# Properties predicted by machine learning for materials that may not exist (not calculations)

Calculations on Ba at infinite dilution in bcc copper with ML-r2SCAN meta-GGA yield an E_sol relative to the pure solute element of 4.35 eV.

Calculations on Ir at infinite dilution in hexagonal elemental chromium (P6₃/mmc) with ML-r2SCAN meta-GGA yield an E_sol relative to the pure solute element of -0.44 eV.

With ML-r2SCAN meta-GGA, we obtain for Se at infinite dilution in hexagonal titanium (P6₃/mmc) an E_sol relative to the pure solute element of -1.10 eV.

With ML-r2SCAN meta-GGA, we obtain for Si at infinite dilution in hexagonal elemental rhodium (P6₃/mmc) an E_sol relative to the pure solute element of -1.60 eV.